amorphous Sc-As-S-Se (26 at.% As, 25 at.% S and 20 at.% Se, balance Sc) by ML-r²SCAN+rVV10 (remark: a learned potential made the glass) => Young's modulus 44.1 GPa
amorphous Ta37Ga35Sn15Zn13 oxide by ML-r²SCAN+rVV10 (remark: a learned potential made the glass) => Young's modulus 102 GPa
amorphous W-Hf-Al (14 at.% Hf and 7 at.% Al, balance W) by ML-DFT-r2SCAN (remark: a learned potential made the glass; the modulus is about 15% above a fully relaxed glass's) => Young's modulus 190 GPa
amorphous SiC0.538 (2.547 g/cm3) by ML-r²SCAN+rVV10 (remark: a learned potential made the glass) => Young's modulus 188 GPa